* intermetallic Sr3AuIn3 (P-3): ML-r2SCAN meta-GGA compression modulus 34.4 GPa
* Pd5BiSe2 (I4/mmm): ML-r2SCAN meta-GGA compression modulus 32.6 GPa
* Sr6CaTe2 (P-62m): ML-r2SCAN+rVV10 compression modulus 20.5 GPa
* W23Rh48Ge (Pm): ML-r2SCAN meta-GGA compression modulus 307 GPa
* Hf4InO5F (P4/mmm): ML-r2SCAN meta-GGA compression modulus 154 GPa
* samarium indium sulfide Sm4InS3 (Pm-3m): ML-DFT (PBEsol) compression modulus 81 GPa
* Ti2V3S6 (R-3): ML-r2SCAN meta-GGA compression modulus 83 GPa
* Rh3Pd4Sc4YCa4 (P4/mmm): ML-r2SCAN meta-GGA compression modulus 74 GPa
* tin titanium nitride SnTi2N2 (Cmc21): ML-r2SCAN meta-GGA compression modulus 113 GPa
* CaAc7Bi7TeO32 (P1): ML-r2SCAN meta-GGA compression modulus 114 GPa
* intermetallic Al3Zr2Mg3 (Immm): ML-r2SCAN meta-GGA compression modulus 75 GPa
* rubidium hafnium titanium nitride RbHf2Ti2N5 (C2/m): ML-r2SCAN+rVV10 compression modulus 180 GPa